ML-DFT-r2SCAN gives Sr2Gd2Ag2Au6O15 [Fdd2] a hole effective mass mp* of 3.11 m₀.
ML-DFT-r2SCAN gives Li2Sr2ScAlN4 [P21] a hole effective mass mp* of 1.99 m₀.
ML-r2SCAN+rVV10 predicts that Cs3NaYBr7 [P21] has a hole effective mass mp* of 6.0 m₀.
ML-DFT-r2SCAN gives Mg2GaO2(BO3) [Pbam] a hole effective mass mp* of 3.9 m₀.
ML-r2SCAN+U gives liebenbergite (nickel orthosilicate) a hole effective mass mp* of 5.1 m₀.
ML-r2SCAN+rVV10 predicts that KNa3Ba2O4 [P21/m] has a hole effective mass mp* of 3.6 m₀.
ML-r2SCAN+rVV10 gives Tl2PdBr4 [P4/mmm] a hole effective mass mp* of 0.80 m₀.
ML-DFT-r2SCAN gives Ba2Ir3SbO12 [C2] a hole effective mass mp* of 5.0 m₀.